Compound	Space group	System	Theory	Valence band maximum below the vacuum level [eV]
Pt6O3N6	P63/m	(10-11) surface	ML-r2SCAN+D4	5.5
CeCrF6	Fm-3m	(100) surface	ML-r2SCAN+U	5.8
TaO(AsO4)	P-1, triclinic	(001) slab	ML-r2SCAN+rVV10	8.8
SrBiCuS3	Cmcm, orthorhombic	(170) slab	ML-r²SCAN	4.4
Rb6I2BrCl3	C2/m	(20-1) surface	ML-r2SCAN+rVV10	5.7
Li2S	P43212, tetragonal	(001) slab	ML-r²SCAN	5.1
Tl4WO5	P-1	(1-11) surface	ML-r²SCAN	5.1
AgCd2GaSe4	I-42m	(110) surface	ML-r2SCAN+rVV10	5.9
InAl2P3	Cc, monoclinic	(010) slab	ML-r²SCAN	5.8
AgGe3AuS7	P-1, triclinic	(01-2) slab	ML-r²SCAN	6.0
NiHfCl6	Fm-3m, cubic	(01-12) slab	ML-r²SCAN	7.8
NbNOCl6	P-1	(112) surface	ML-r2SCAN+rVV10	7.9